Machine-learning estimates, not calculations

Q: What does estimated r²SCAN+rVV10 give for F-43m AlSb(100) on R3m RbIO3(11-20)?
A: The ideal work of separation is 1.14 J m⁻².